Estimates for ideal, clean interfaces

Formula  Method  Remark  Work of separation W_sep [J m-2]
Al(001)/LiF(110)  ML-r²SCAN+rVV10  this method failed a lab check: a work of adhesion's change between two substrates  0.43
cubic CdSe(100) deposited on TlInSe2(211)  ML-r²SCAN+rVV10  -  0.54
Nb4O5(100) deposited on GaP(110)  ML-r²SCAN+rVV10  this method failed a lab check: work of separation  2.08
Pm-3m Ti3InN(100) on P6/mmm NbAu2(11-20)  ML-r²SCAN+rVV10  -  3.7
YNiSb(110) deposited on GeSe(001)  ML-r²SCAN+rVV10  -  1.42
ZrSi(010) deposited on TaN(11-20) [P-6m2]  ML-r²SCAN+rVV10  -  3.17
TiGa3(101) deposited on TaN(10-10) [P-62m]  ML-r²SCAN+rVV10  -  3.48
Cd(0001) deposited on Ta2B(001)  ML-r²SCAN+rVV10  -  2.49
I-4 Zr3Te(110) on P63/mmc Hf2S(0001)  ML-r²SCAN+rVV10  -  3.93
Tc(10-10) deposited on CaMg2Sb2(10-11)  ML-r²SCAN+rVV10  this method failed a lab check: work of separation  1.74
Cu3Au(100) deposited on Hf2Te(001)  ML-r²SCAN+rVV10  -  1.85
Fm-3m Rb2PtCl6(111) on Fd-3m Si(111)  ML-r²SCAN+rVV10  -  1.4